A fitted model's guesses (not first-principles results)

We ran ML-r2SCAN+rVV10 on the GeAs2 bilayer (remark: this method failed a lab check) and found that its work of separation W_sep is 0.319 J m⁻².

We ran ML-r2SCAN on KTlTiO3 [Pbcm] and found that its ε_inf is 3.97.